Approximate values from a learned model for possibly hypothetical materials (not simulated directly).

With ML-r²SCAN+rVV10, we obtain for a-Ag–Te–Se (5 at.% Ag, 58 at.% Te and 37 at.% Se) (remark: a learned potential made the glass) a formation energy relative to the pure elements of 0.10 eV per atom.
With ML-DFT-r2SCAN, we obtain for Li4WO5 in Pmm2, No. 25 (remark: without LO-TO splitting) a maximum zone-center phonon frequency (no LO-TO splitting) of 836 1/cm.